# A fitted model's guesses (not calculations)

The (Ca_Ir + Ir_Ca) defect complex in calcium iridium oxide Ca$_{3}$Ir$_{2}$O$_{9}$ [R-3c] (charge: 0) was studied in ML-r²SCAN, where its site-exchange energy for two neighboring atoms equals 4.62 eV.
InGeSe$_{3}$ [R-3] (temperature: 300) was studied in ML-r2SCAN+rVV10, where its κ$_{L}$ (avg., isotopically pure, 300 K, r2SCAN-BTE) equals 3.5 W/m·K.
Within ML-r²SCAN, the (100) face of VSi$_{15}$B$_{8}$Sn$_{8}$ [C2] is found to have a VBM depth below vacuum of 4.71 eV.
The (011) surface of HfVTc [Imma] was studied in ML-r²SCAN, where its WF equals 3.21 eV.
Within ML-r²SCAN, (Bi$_{2}$O$_{3}$)$_{0.37}$(PbO)$_{0.452}$(WO$_{3}$)$_{0.178}$ glass (remark: a learned potential made the glass) is found to have a static dielectric constant ε$_{0}$ of 22.8.
Within ML-HSE06, a H interstitial in BaSe$_{3}$S$_{4}$ [P3] (remark: further charges may be stable) is found to have a (0/-) level relative to the valence band maximum of 0.93 eV.
Within ML-HSE06 + SOC, the GaN/In$_{0.0625}$Ga$_{0.9375}$N heterojunction (substrate: AlN(0001)) (remark: this method failed a lab check) is found to have an electron barrier from the first layer into the second layer of -0.21 eV.
Within ML-r²SCAN, Ru$_{2}$Si deposited on β-Ga$_{2}$O$_{3}$ (001) is found to have an interface energy of 1.71 J/m2.
Within ML-r²SCAN, the calcium zirconium nitride CaZrN$_{2}$ [R-3m] (remark: without LO-TO splitting) is found to have a maximum zone-center phonon frequency (no LO-TO splitting) of 609 cm-1.
the calcium rhodium oxide Ca$_{2}$RhO$_{4}$ [I4$_{1}$/acd] was studied in ML-r²SCAN, where its estimated energy band gap equals 0.00 eV.
Within ML-HSE06, CoSbF$_{5}$ [C2/c] is found to have an optical permittivity ε$_{opt}$ of 2.54.
Within ML-r2SCAN+rVV10 with HSE06 band edges, Ar (100) on top of BeSe (100) is found to have a hole barrier from the film into the substrate of -5.34 eV.